We used a machine-learned model to estimate what the named method would give for every value below; these are not calculations or measurements. Some random noise has been added.

What does ML-predicted HSE06 give for the trap binding energy (last interstitial only, all species neutral, positive if trapped) of the defect in Si (Fd-3m) made by adding one Cu atom in an interstitial position to the vacancy-dopant cluster Sb2V? 3.3 eV.
The value we adopt for the ML-predicted r2SCAN bulk-to-interface segregation energy of a single Cr interstitial at the plane of contact between HfSi and SiGe(001) (remark: an idealized interface) is -3.0 eV.
Density functional theory with ML-predicted r2SCAN puts the interfacial segregation energy (energy at the preferred interface site, taking the semiconductor interior as zero) for Ge on a host lattice site at the W5Si3 (W5Si3 type)/Si(111) interface (remark: an idealized interface) at about -0.1 eV.
The table lists the ML-predicted r2SCAN segregation energy for the amorphous Ta0.8Zr0.2O2.4/SiGe3(001) interface with an interstitial Zr atom (remark: an idealized interface; a learned potential made the glass) as -3.0 eV.
Estimated pair binding energy (energy of the isolated neutral defects minus that of the neutral pair) for the V_N defect directly beside a single Al atom replacing B in bulk hexagonal BN (ML-predicted HSE06): 2.8 eV.
ML-predicted HSE06 binding energy (cost of moving the two defects far apart, all species neutral) for the Pd_i defect next to the La_Zr substitutional defect in monoclinic ZrO2: 4.2 eV.
Within ML-predicted HSE06, the pair stabilization energy (energy saved by combining two neutral defects into a neutral complex) for the C_O substitutional defect directly beside the Sc interstitial in rutile TiO2 comes to 2.3 eV.
Evaluating the solute segregation energy (energy with the dopant at its preferred interface site less that with it in the semiconductor) for a single B interstitial in the interfacial region of CaSi/Ge(001) (remark: an idealized interface) with ML-predicted r2SCAN gives about -3.4 eV.
